ML-r2SCAN+rVV10 predicts that Ce(111) on NiSi(111) (remark: this method failed a lab check) has a work of adhesion (capped at twice the metal surface energy) of 2.9 J m-2.
ML-r2SCAN meta-GGA gives rhombohedral YScMg2Au4 [R-3m, #166] a CIELAB lightness L* of 78.
ML-r2SCAN meta-GGA gives hexagonal Ba2Ag17 [P6_3/mmc, #194] (remark: probably metallic, and in good metals electrons carry most of the heat) an amorphous limit of the lattice thermal conductivity of 0.49 W/m·K.
ML-HSE06+D3 gives trigonal magnesium fluoride (MgF2) [P-3m1, #164] an atomic volume of 11 Å³/atom.
ML-r2SCAN meta-GGA predicts that orthorhombic Sr2Ag3Hf [Fmmm, #69] has a ρλ product along the least favorable axis of 43 ×10⁻¹⁶ Ω m².
ML-r2SCAN meta-GGA predicts that rhombohedral InRuF6 [R-3, #148] has a ΔE to next CB of 1.9 eV.
ML-r2SCAN meta-GGA gives trigonal Zr3VGa3Ge2 [P-31m, #162] a transverse acoustic velocity of 3.3 km/s.
ML-r2SCAN meta-GGA gives YAgCuSb2 [I-4m2] a Fermi-surface rms average of vF of 7.1 ×10⁵ m/s.
ML-r2SCAN+U gives Mn2NiWO6 [Cm] a lattice vibrational free energy at 1000 K of -231 meV per atom.
ML-r2SCAN+rVV10 shifted to the HSE06 gap predicts that monoclinic SrBAgS3 [P2_1/m, #11] has a refractive index at 589 nm of 2.4.
ML-r2SCAN meta-GGA gives Ra4Zn4AsP3F4 [P-1] a band strength A of the most intense IR absorption of 1152 km/mol.
ML-r2SCAN meta-GGA predicts that triclinic H4C7N3O [P-1, #2] has a r2SCAN gap without SOC of 2.0 eV.
ML-r2SCAN meta-GGA gives a-Fe23B43N34 (remark: a learned potential made the glass) a mean number of nearest neighbours of 7.
ML-r2SCAN meta-GGA gives Ca2AuSi2 [P4/mbm] an interband part of Im ε(ω) at a photon energy of 0.75 eV of 16.
ML-r2SCAN meta-GGA gives hexagonal MgB10N10 [P6_3mc, #186] an in-plane (ab) hole effective mass of 1.0 m₀.
ML-r2SCAN meta-GGA predicts that rhombohedral Cu2AuZn4 [R-3m, #166] has a lowest plasmon frequency of 12 eV.